Surrogate-model predictions

{"formula": "ferroelectric orthorhombic HfO2", "case": "vacancy of O next to interstitial Li", "xc": "estimated HSE06", "fixed-charge binding energy for v_O(-1) + Li_i(+1) → v_O–Li_i(0) [eV]": 1.08}
{"formula": "silicon", "case": "Se substituting for Si next to a K atom at an interstitial site", "xc": "surrogate HSE06", "remark": "shallow levels aren't counted", "(+1/0) level measured from the valence band maximum [eV]": 1.11}
{"formula": "Ge", "sg": "Fd-3m", "case": "Nb(i)(0), diamond-cubic", "xc": "ML-predicted r2SCAN", "rate-limiting migration barrier [eV]": 1.62}
{"formula": "wurtzite GaN", "case": "Al on Ga's site next to Y on Ga's site", "xc": "surrogate HSE06", "binding energy (positive if they attract) (between neutral defects) [eV]": 0.03}
{"formula": "hexagonal La2O3", "case": "nearest-neighbour pair of C on the O sublattice and interstitial Cl", "xc": "estimated HSE06", "remark": "shallow levels aren't counted", "thermodynamic 0/-1 level above the valence band [eV]": 3.31}
{"formula": "monoclinic ZrO2", "case": "rhenium substituting for zirconium paired with a vacancy on the oxygen site", "xc": "ML-HSE06", "binding energy (positive if they attract) (Fermi level at the conduction band's bottom) [eV]": 1.3}
{"formula": "4H-SiC", "case": "one Sc atom in place of a host Si atom next to H at an interstitial site", "xc": "ML-estimated HSE06", "binding energy (positive if they attract) (between neutral defects) [eV]": 3.55}
{"formula": "wurtzite AlN", "sg": "P63mc", "case": "interstitial Cl next to interstitial Mn", "xc": "estimated HSE06", "remark": "shallow levels aren't counted", "E(+2/+1) − E_VBM [eV]": 2.39}
{"formula": "anatase (TiO2)", "case": "substitutional Zn impurity at the Ti site adjacent to the vanadium interstitial", "xc": "ML-HSE06", "association energy for (Zn_Ti–vanadium_i)^••• formed from Zn_Ti^× + vanadium_i^••• (positive if bound) [eV]": 0.72}
{"formula": "GeO2", "sg": "P3121", "case": "Sb_i in charge state -1, α-quartz", "xc": "estimated r2SCAN", "hopping barrier for long-range diffusion [eV]": 1.21}
{"formula": "GaAs", "sg": "F-43m", "case": "Hf migration by the interstitial mechanism, zinc-blende, charge +4", "xc": "surrogate r2SCAN", "migration barrier [eV]": 2.18}
{"formula": "α-Al2O3", "case": "scandium in place of one aluminum atom next to the oxygen vacancy", "xc": "estimated HSE06", "association energy for Sc_Al(0) + v_O(0) → Sc_Al–v_O(0) [eV]": 0.56}
{"formula": "WSe2", "sg": "P63/mmc", "case": "migration of interstitial In, bulk 2H, charge +1", "xc": "ML-r2SCAN", "hopping barrier for long-range diffusion [eV]": 1.58}
{"formula": "zinc-blende SiGe", "sg": "F-43m", "case": "In_Si-P_Ge complex, an ordered alloy", "xc": "surrogate HSE06", "binding energy (positive if they attract) (In_Si(-1) + P_Ge(+1) → In_Si–P_Ge(0)) [eV]": 0.78}
{"formula": "alpha-quartz SiO2", "sg": "P3221", "case": "Ga_Si-Cr_i pair", "xc": "surrogate HSE06", "fixed-charge binding energy for Ga_Si(-1) + Cr_i(+2) → Ga_Si–Cr_i(+1) [eV]": 3.03}
{"formula": "GaSb", "case": "diffusing Au interstitials with charge +1, zinc-blende", "xc": "ML-estimated r2SCAN", "energy barrier for diffusion (excluding formation) [eV]": 0.35}
{"formula": "hexagonal BN", "case": "complex of boron substituting for nitrogen and a Fe_i interstitial", "xc": "surrogate HSE06", "remark": "shallow levels aren't counted", "0/-1 ionization level above the VBM [eV]": 4.3}
{"formula": "HfZrO4", "sg": "Pc", "case": "Ga substituting for Hf next to an interstitial H atom, an ordered alloy", "xc": "surrogate HSE06", "binding energy associated with Ga_Hf(-1) + H_i(+1) → Ga_Hf–H_i(0) [eV]": 0.61}
{"formula": "zinc-blende ZnSe", "case": "interstitial Hf [+2]", "xc": "estimated r2SCAN", "activation energy for migration [eV]": 1.47}
{"formula": "zinc-blende InP", "case": "Mo on interstitial sites in charge state 0", "xc": "estimated HSE06", "energy barrier for diffusion (excluding formation) [eV]": 1.22}
{"formula": "CdTe", "sg": "F-43m", "case": "mobile interstitial Ta in the +2 charge state, zinc-blende", "xc": "ML-estimated r2SCAN", "energy barrier for diffusion (excluding formation) [eV]": 0.98}
{"formula": "B3 AlAs", "case": "Na_Al substitutional defect with the Na_Al substitutional defect as its nearest neighbour", "xc": "ML-estimated HSE06", "pair binding energy at total charge -3 [eV]": -0.34}
{"formula": "crystalline InGaZnO4, with Ga and Zn ordered in rows", "case": "Zr on Ga's site next to interstitial Co", "xc": "ML-predicted HSE06", "binding energy (positive if they attract) (Fermi level at the conduction band's bottom) [eV]": -0.25}